# Values estimated by a neural network (not calculations)

[ML-r²SCAN with HSE06's shift] Ta3Ge metallic glass (remark: a learned potential made the glass; this method failed a lab check): estimated Eg (Tauc) = 2.82 eV
[ML-r²SCAN with HSE06's shift] amorphous boron titanium oxide (Ti/(B+Ti) = 0.39) (remark: a learned potential made the glass; this method failed a lab check): estimated Eg (Tauc) = 4.38 eV
[ML-r²SCAN with HSE06's shift] a-TaON (31.8 at.% Ta, 45.7 at.% O and 22.5 at.% N) (remark: a learned potential made the glass; this method failed a lab check): estimated Eg (Tauc) = 3.40 eV
[ML-r²SCAN with HSE06's shift] a-SiYON (24.2 at.% Si, 16.2 at.% Y, 33.4 at.% O and 26.2 at.% N) (remark: a learned potential made the glass; this method failed a lab check): estimated Eg (Tauc) = 4.51 eV
[ML-r²SCAN with HSE06's shift] amorphous S83B13Al4 oxynitride with 56% N (remark: a learned potential made the glass; this method failed a lab check): estimated Eg (Tauc) = 3.93 eV
[ML-r²SCAN with HSE06's shift] amorphous boron silicon germanium zinc oxide (Si/(B+Si+Ge+Zn) = 0.31, Ge/(B+Si+Ge+Zn) = 0.11, Zn/(B+Si+Ge+Zn) = 0.11) (remark: a learned potential made the glass; this method failed a lab check): estimated Eg (Tauc) = 5.93 eV
[ML-r²SCAN with HSE06's shift] a-Se-S-As-Al (27 at.% S, 26 at.% As and 12 at.% Al, balance Se) (remark: a learned potential made the glass; this method failed a lab check): estimated Eg (Tauc) = 1.72 eV
[ML-r²SCAN with HSE06's shift] a-Se-As-Te (30 at.% As and 22 at.% Te, balance Se) (remark: a learned potential made the glass; this method failed a lab check): estimated Eg (Tauc) = 1.12 eV
[ML-r²SCAN with HSE06's shift] a-Se-As-Ge-Ga (27 at.% As, 9 at.% Ge and 6 at.% Ga, balance Se) (remark: a learned potential made the glass; this method failed a lab check): estimated Eg (Tauc) = 1.56 eV
[ML-r²SCAN with HSE06's shift] a-Te-S-Se-Sb (27 at.% S, 25 at.% Se and 15 at.% Sb, balance Te) (remark: a learned potential made the glass; this method failed a lab check): estimated Eg (Tauc) = 0.84 eV
[ML-r²SCAN with HSE06's shift] a-Se-Ge-As (36 at.% Ge and 10 at.% As, balance Se) (remark: a learned potential made the glass; this method failed a lab check): estimated Eg (Tauc) = 1.23 eV
[ML-r²SCAN with HSE06's shift] amorphous hafnium barium oxide (Hf0.91Ba0.09O1.91) (remark: a learned potential made the glass; this method failed a lab check): estimated Eg (Tauc) = 5.51 eV
[ML-r²SCAN with HSE06's shift] amorphous Se64Al28Ca8 oxide (remark: a learned potential made the glass; this method failed a lab check): estimated Eg (Tauc) = 4.80 eV
[ML-r²SCAN with HSE06's shift] amorphous Sb14Si17Se69 (remark: a learned potential made the glass; this method failed a lab check): estimated Eg (Tauc) = 1.77 eV
[ML-r²SCAN with HSE06's shift] amorphous Si94Al6 oxynitride with 10% N (remark: a learned potential made the glass; this method failed a lab check): estimated Eg (Tauc) = 6.54 eV
[ML-r²SCAN with HSE06's shift] amorphous titanium barium niobium tin oxide (Ba/(Ti+Ba+Nb+Sn) = 0.25, Nb/(Ti+Ba+Nb+Sn) = 0.24, Sn/(Ti+Ba+Nb+Sn) = 0.19) (remark: a learned potential made the glass; this method failed a lab check): estimated Eg (Tauc) = 4.35 eV
[ML-r²SCAN with HSE06's shift] amorphous Si60Sr23La17 oxide (remark: a learned potential made the glass; this method failed a lab check): estimated Eg (Tauc) = 6.45 eV
[ML-r²SCAN with HSE06's shift] a-As-Se-Ge (34 at.% Se and 31 at.% Ge, balance As) (remark: a learned potential made the glass; this method failed a lab check): estimated Eg (Tauc) = 0.93 eV
[ML-r²SCAN with HSE06's shift] amorphous Si58Cu29La13 oxynitride with 41% N (remark: a learned potential made the glass; this method failed a lab check): estimated Eg (Tauc) = 4.02 eV
[ML-r²SCAN with HSE06's shift] amorphous Zr61Te27Sc12 oxide (remark: a learned potential made the glass; this method failed a lab check): estimated Eg (Tauc) = 4.13 eV
[ML-r²SCAN with HSE06's shift] amorphous B52Zn31Zr17 oxide (remark: a learned potential made the glass; this method failed a lab check): estimated Eg (Tauc) = 5.45 eV
[ML-r²SCAN with HSE06's shift] a-Hf-Si-Zr-O (cation ratio Hf:Si:Zr = 88:6:6) (remark: a learned potential made the glass; this method failed a lab check): estimated Eg (Tauc) = 5.47 eV
[ML-r²SCAN with HSE06's shift] amorphous Sb23La33Se44 (remark: a learned potential made the glass; this method failed a lab check): estimated Eg (Tauc) = 1.60 eV
[ML-r²SCAN with HSE06's shift] a-S-Sb-Ge (14 at.% Sb and 10 at.% Ge, balance S) (remark: a learned potential made the glass; this method failed a lab check): estimated Eg (Tauc) = 2.09 eV
[ML-r²SCAN with HSE06's shift] amorphous yttrium scandium aluminum silicon oxide (Sc/(Y+Sc+Al+Si) = 0.22, Al/(Y+Sc+Al+Si) = 0.22, Si/(Y+Sc+Al+Si) = 0.07) (remark: a learned potential made the glass; this method failed a lab check): estimated Eg (Tauc) = 5.66 eV
[ML-r²SCAN with HSE06's shift] amorphous hafnium aluminum tantalum scandium oxide (Al/(Hf+Al+Ta+Sc) = 0.27, Ta/(Hf+Al+Ta+Sc) = 0.17, Sc/(Hf+Al+Ta+Sc) = 0.16) (remark: a learned potential made the glass; this method failed a lab check): estimated Eg (Tauc) = 5.11 eV
[ML-r²SCAN with HSE06's shift] a-Y-La-O (cation ratio Y:La = 79:21) (remark: a learned potential made the glass; this method failed a lab check): estimated Eg (Tauc) = 5.16 eV
[ML-r²SCAN with HSE06's shift] a-Te-Sn-Ge (9 at.% Sn and 6 at.% Ge, balance Te) (remark: a learned potential made the glass; this method failed a lab check): estimated Eg (Tauc) = 0.34 eV
[ML-r²SCAN with HSE06's shift] a-Ge-Se-B (17 at.% Se and 15 at.% B, balance Ge) (remark: a learned potential made the glass; this method failed a lab check): estimated Eg (Tauc) = 0.72 eV
[ML-r²SCAN with HSE06's shift] a-Sb-Se-Te (37 at.% Se and 17 at.% Te, balance Sb) (remark: a learned potential made the glass; this method failed a lab check): estimated Eg (Tauc) = 0.82 eV
[ML-r²SCAN with HSE06's shift] amorphous Hf77Al15Pd8 oxide (remark: a learned potential made the glass; this method failed a lab check): estimated Eg (Tauc) = 4.33 eV
[ML-r²SCAN with HSE06's shift] amorphous lutetium barium aluminum oxide (Ba/(Lu+Ba+Al) = 0.37, Al/(Lu+Ba+Al) = 0.03) (remark: a learned potential made the glass; this method failed a lab check): estimated Eg (Tauc) = 4.47 eV